Estimates for ideal, clean interfaces

estimated r2SCAN+rVV10 run on cubic CdTe(110)/orthorhombic GeSe(100) junction finished: separation work = 0.27 J m-2
estimated r2SCAN+rVV10 run on C15 YRh2(111)/cubic HoTl(111) junction finished: separation work = 3.53 J m-2
estimated r2SCAN+rVV10 run on NiAs-type RhTe(10-10)/orthorhombic Ba2ZnAs2(010) junction (remark: this method failed a lab check: work of separation) finished: separation work = 0.63 J m-2
estimated r2SCAN+rVV10 run on interface between Y(0001) and bixbyite-structured Sc2O3(110) (remark: this method failed a lab check: a work of adhesion's change between two substrates) finished: ideal work of separation (W_sep) = 1.68 J m-2
estimated r2SCAN+rVV10 run on rhombohedral LaAlO3(01-12)/orthorhombic SiS2(010) junction finished: separation work = 0.32 J m-2
estimated r2SCAN+rVV10 run on cementite-type Cr3C(011)/cubic Fe4N(100) junction finished: separation work = 5.51 J m-2
estimated r2SCAN+rVV10 run on tetragonal LuPO4(100)/hexagonal WSe2(0001) junction finished: separation work = 0.32 J m-2
estimated r2SCAN+rVV10 run on interface between Sc(0001) and wolframite-structured InTaO4(−111) (remark: this method failed a lab check: a work of adhesion's change between two substrates) finished: ideal work of separation (W_sep) = 3.7 J m-2